compound & functional & remark & result \\
\hline
Hg$_{0.3125}$Zn$_{0.6875}$Se$_{0.375}$Te$_{0.625}$/Hg$_{0.125}$Zn$_{0.375}$Mg$_{0.5}$S$_{0.125}$Te$_{0.875}$ heterojunction, coherently strained to (001)-oriented ZnTe & ML-HSE06+SOC & this method failed a lab check & valence band step from Hg$_{0.125}$Zn$_{0.375}$Mg$_{0.5}$S$_{0.125}$Te$_{0.875}$ to Hg$_{0.3125}$Zn$_{0.6875}$Se$_{0.375}$Te$_{0.625}$ 0.23 eV \\
Sn$_{0.09375}$Ge$_{0.90625}$/Si heterojunction, coherently strained to (001)-oriented Si$_{0.71875}$Ge$_{0.28125}$ & ML-HSE06+SOC & this method failed a lab check & valence band step from Si to Ge$_{0.90625}$Sn$_{0.09375}$ 1.12 eV \\